# Values estimated by a neural network for possibly hypothetical materials

Crystal & Space group & System & Method & Remark & Result \\
\hline
AsNiZr & Pnma & V$_{\mathrm{Ni}}^{0}$ center, Ni-rich conditions & ML-r2SCAN meta-GGA & - & energy of formation 0.6 eV \\
As$_{37}$Ba$_{14}$SiSn$_7$ & I-42d & - & ML-r2SCAN meta-GGA & - & estimated bandgap energy 0.0 eV \\
Si(111) covered by YAu, with Ga segregation & - & - & ML-r2SCAN meta-GGA & - & specific interface energy γ$_i$ 0.2 J/m² \\
MgTe$_{0.4375}$S$_{0.5625}$/Cd$_{0.75}$Hg$_{0.25}$Se heterojunction grown on InAs(001) & - & - & ML-HSE06 with spin–orbit coupling & this method failed a lab check & ΔE$_c$ (Hg$_{0.25}$Cd$_{0.75}$Se relative to MgS$_{0.5625}$Te$_{0.4375}$) -1.6 eV \\
GeCr4C5 & P63mc & (11-20) surface & ML-r2SCAN+rVV10 & - & surface energy σ 2.7 J/m² \\
glassy Si$_{0.85}$Y$_{0.15}$O$_{1.925}$ & - & - & ML-r2SCAN+rVV10 & a learned potential made the glass & tensile modulus 69 GPa \\
BP(110) covered by ScCu$_2$Ga & - & - & ML-r2SCAN with HSE06 band edges & this method failed a lab check & Schottky barrier to the conduction band 1.3 eV \\
glassy As$_{23}$S$_{47}$Si$_{30}$ & - & - & ML-r2SCAN+D3 & a learned potential made the glass & ΔE$_f$ -0.4 eV/atom \\
AuNb deposited on amorphous ZrO$_2$ & - & - & ML-r2SCAN meta-GGA & a learned potential made the glass & W$_{sep}$ (unrelaxed) 1.6 J/m² \\
Hg3SbI2Cl & Pm & (023) surface, from the bulk band edges & ML-r2SCAN+rVV10 & - & valence band maximum below the vacuum level 5.3 eV \\
Li2CuSb & P63/mmc & - & ML-r2SCAN meta-GGA & - & bulk modulus B$_0$ 47 GPa \\
glassy SiYO$_x$N$_y$ (Si:Y = 58:42, O:N = 72:28) & - & - & an ML model of a learned potential & - & mass density 3.8 g/cc \\
amorphous 53.4B$_2$O$_3$·16.1Al$_2$O$_3$·30.5TiO$_2$ & - & - & ML-r2SCAN+rVV10 & a learned potential made the glass & tensile modulus 57 GPa \\
Ga$_3$InN$_4$ & I-42m & - & ML-r2SCAN meta-GGA & - & high-frequency dielectric constant ε$_∞$ (r2SCAN) 6.2 \\
mercury(II) sulfide & P3$_2$21 & Na$_{\mathrm{i}}$ center & an ML model of the study of a defect (r2SCAN+rVV10, against HSE06's band edges) & further charges may be stable & ΔH$_f$ of the defect at E$_F$ = E$_{VBM}$ + E$_g$/2 in its most favorable growth limit 0.8 eV \\
CaCs$_2$GeTe$_4$ & P2 & temperature: 300 & ML-r2SCAN+rVV10 & - & average lattice thermal conductivity κ$_L$ at room temperature without isotope scattering (Boltzmann transport equation, r2SCAN) 0.4 W/(m K) \\